According to ML-r²SCAN, K6Mo2O9 [#164] has a hole mass of 20 m₀.

At the ML-r²SCAN+rVV10 level, Li6Ag9Bi5Se15 [#12] shows a hole mass of 0.5 m₀.

At the ML-r²SCAN level, K2Pd2NpS6 [C2/m] shows a hole mass of 5 m₀.

At the ML-r²SCAN level, Fr2NaAlF6 [R-3m] shows a hole mass of 16 m₀.

At the ML-r²SCAN level, CuTiO3·H2O [R-3] shows a hole mass of 8 m₀.

According to ML-HSE06 with spin-orbit coupling where it matters, averaged at 300 K, over all directions, Zr2Al2SiGeTe6 [#3] has an average effective mass of holes with the HSE06 hybrid functional of 0.4 m₀.

At the ML-r²SCAN+rVV10 level, Rb15Tl6SbSe15 [P213] shows a hole mass of 15 m₀.

According to ML-HSE06 with spin-orbit coupling where it matters, averaged at 300 K, over all directions, calcium pyroarsenate [#12] (carriers: holes) has an average effective mass of holes with the HSE06 hybrid functional of 3.2 m₀.

At the ML-r²SCAN+rVV10 level, PbInBr3 [#11] shows a hole mass of 1.4 m₀.

At the ML-r²SCAN+rVV10 level, Sb2SeSI2 [#6] shows a hole mass of 1.1 m₀.

According to ML-HSE06 with spin-orbit coupling where it matters, averaged at 300 K, over all directions, GeSeS [#164] has an average effective mass of holes with the HSE06 hybrid functional of 0.9 m₀.

At the ML-r²SCAN+U level, AgMn(CO3)2 [#2] shows a hole mass of 5 m₀.

At the ML-r²SCAN+rVV10 level, RbCuTeS3 [P21/c] shows a hole mass of 2.5 m₀.

According to ML-r²SCAN, CaCuScTeSe2 [#63] has a hole mass of 0.4 m₀.

According to ML-r²SCAN, YScIn5Sb9S6 [#26] has a hole mass of 0.6 m₀.

According to ML-r²SCAN+U, KLu2CoO5 [#62] has a hole mass of 9 m₀.

According to ML-r²SCAN, ZrScVAgCl10 [#2] has a hole mass of 30 m₀.

According to ML-r²SCAN+U, YLaMnRuO6 [Pc] has a hole mass of 5 m₀.

According to ML-r²SCAN+rVV10, C28H20Cl6FeN4 [#2] has a hole mass of 25 m₀.

According to ML-r²SCAN, TmAlSeO3F4 [#9] has a hole mass of 8 m₀.

At the ML-r²SCAN level, LiSr4Ta3O12 [#14] shows a hole mass of 6 m₀.

At the ML-r²SCAN+rVV10 level, Cs2CdGeBr6 [#225] shows a hole mass of 0.5 m₀.

At the ML-r²SCAN+rVV10 level, Ag(IO3)2·4H2O [P21/c] shows a hole mass of 16 m₀.

At the ML-r²SCAN+U level, Ba4Mn2B2S5O5 [#55] shows a hole mass of 3 m₀.